These calculated values have been blurred a little, so none is exact

At the approximate HSE06 hybrid DFT level, the C-C pair (C_Ga–C_Ga) in wurtzite GaN shows a binding energy (energy released on pairing) for C_Ga (q = +1) + C_Ga (q = +1) + e⁻ → (C_Ga–C_Ga) (q = +1) of 1.72 eV.
At the approximate HSE06 hybrid DFT level, N on C's site next to O on C's site in 4H-SiC (space group P63mc) shows a binding energy (energy released on pairing) for neutral defects of 0.55 eV.
According to approximate HSE06 hybrid DFT, a vacancy of O next to a vacancy of O in HfSiO4 (space group I41/amd) has a binding energy (energy released on pairing) for neutral defects of -0.28 eV.
According to approximate HSE06 hybrid DFT, the Al-B pair (Al_Mg–B_Mg) in rock-salt MgO (remark: Al_Mg–B_Mg(-3) can rearrange into a lower defect; Al_Mg–B_Mg(-3) has rearranged away from the named sites; the host may rearrange around Al_Mg–B_Mg(-3); some electrons of Al_Mg–B_Mg(-3) may be the host's own; Al_Mg–B_Mg can rearrange into a lower defect; some electrons of B_Mg(-2) may be the host's own) has a binding energy (energy released on pairing) for Al_Mg (q = +1) + B_Mg (q = -2) + 2 e⁻ → (Al_Mg–B_Mg) (q = -3) of 1.72 eV.